{"compound": "cubic SrCl₂ (111) on cubic Si (100), fit 2", "method": "ML-r2SCAN+rVV10", "remark": "this method failed a lab check", "work of separation per unit area [J/m2]": 0.4}
{"compound": "tetragonal In (001) on orthorhombic BaSiO₃ (001)", "method": "ML-r2SCAN+rVV10", "remark": "this method failed a lab check", "work of separation per unit area [J/m2]": 0.5}
{"compound": "tetragonal V₃S (110) on hexagonal CdSe (112̄0)", "method": "ML-r2SCAN+rVV10", "remark": "this method failed a lab check", "work of separation per unit area [J/m2]": 1.4}
{"compound": "hexagonal LaCu₂ (101̄0) on hexagonal MoP (101̄0)", "method": "ML-r2SCAN+rVV10", "remark": "this method failed a lab check", "work of separation per unit area [J/m2]": 3.2}
{"compound": "Pm-3m RuAl(110) on Cmc21 BaMgF4(010), fit 2", "method": "ML-r2SCAN+rVV10", "remark": "this method failed a lab check", "work of separation per unit area [J/m2]": 0.5}
{"compound": "orthorhombic IrSi (011) on cubic YNiSb (100)", "method": "ML-r2SCAN+rVV10", "remark": "this method failed a lab check", "work of separation per unit area [J/m2]": 2.5}
{"compound": "tetragonal AuI (001) on tetragonal CuGaS₂ (101)", "method": "ML-r2SCAN+rVV10", "remark": "this method failed a lab check", "work of separation per unit area [J/m2]": 0.2}
{"compound": "P21/c GeS2(001) on Pnma SrCaGe(001)", "method": "ML-r2SCAN+rVV10", "remark": "this method failed a lab check", "work of separation per unit area [J/m2]": 1.2}
{"compound": "hexagonal WC (112̄0) on cubic CdTe (100)", "method": "ML-r2SCAN+rVV10", "remark": "this method failed a lab check", "work of separation per unit area [J/m2]": 1.8}
{"compound": "tetragonal ZrSiS (001) on cubic GaAs (111)A, fit 2", "method": "ML-r2SCAN+rVV10", "remark": "this method failed a lab check", "work of separation per unit area [J/m2]": 0.5}
{"compound": "tetragonal Ta₂Ni (211) on tetragonal AcOBr (001)", "method": "ML-r2SCAN+rVV10", "remark": "this method failed a lab check", "work of separation per unit area [J/m2]": 0.7}
{"compound": "P-3m1 MgAl2C2(0001) on Pm-3m TaIr3(111)", "method": "ML-r2SCAN+rVV10", "remark": "this method failed a lab check", "work of separation per unit area [J/m2]": 3.0}
{"compound": "orthorhombic In₄Se₃ (010) on hexagonal CuAlO₂ (101̄0)", "method": "ML-r2SCAN+rVV10", "remark": "this method failed a lab check", "work of separation per unit area [J/m2]": 0.4}
{"compound": "tetragonal TiAlN₂ (001) [rock salt (100)] on cubic PtAl (100)", "method": "ML-r2SCAN+rVV10", "remark": "this method failed a lab check", "work of separation per unit area [J/m2]": 2.4}
{"compound": "monoclinic Cu₆Sn₅ (110) on cubic Au (111), fit 2", "method": "ML-r2SCAN+rVV10", "remark": "this method failed a lab check", "work of separation per unit area [J/m2]": 2.1}
{"compound": "Pnma ZrGe(010) on Pmc21 AlGaN2(100) [wurtzite (11-20)]", "method": "ML-r2SCAN+rVV10", "remark": "this method failed a lab check", "work of separation per unit area [J/m2]": 2.0}
{"compound": "cubic PbS (100) on orthorhombic LaOS (201)", "method": "ML-r2SCAN+rVV10", "remark": "this method failed a lab check", "work of separation per unit area [J/m2]": 0.7}
{"compound": "cubic LaH₂ (111) on hexagonal WS₂ (0001)", "method": "ML-r2SCAN+rVV10", "remark": "this method failed a lab check", "work of separation per unit area [J/m2]": 0.8}
{"compound": "Pm-3m AuZn(111) on F-43m ZnTe(110)", "method": "ML-r2SCAN+rVV10", "remark": "this method failed a lab check", "work of separation per unit area [J/m2]": 0.9}
{"compound": "cubic Au (100) on tetragonal AlInP₂ (100) [zincblende (110)]", "method": "ML-r2SCAN+rVV10", "remark": "this method failed a lab check", "work of separation per unit area [J/m2]": 1.7}
{"compound": "cubic RhSi (100) on W (100) (Im3̄m)", "method": "ML-r2SCAN+rVV10", "remark": "this method failed a lab check", "work of separation per unit area [J/m2]": 4.8}
{"compound": "TiSi₂ (010) (Fddd) on monoclinic Ta₂O₅ (100)", "method": "ML-r2SCAN+rVV10", "remark": "this method failed a lab check", "work of separation per unit area [J/m2]": 1.3}
{"compound": "hexagonal Ru (0001) on orthorhombic Fe₃Al₂Si₄ (021)", "method": "ML-r2SCAN+rVV10", "remark": "this method failed a lab check", "work of separation per unit area [J/m2]": 4.5}
{"compound": "tetragonal ZnSnAs₂ (110) on orthorhombic BaB₂Se₆ (001)", "method": "ML-r2SCAN+rVV10", "remark": "this method failed a lab check", "work of separation per unit area [J/m2]": 0.3}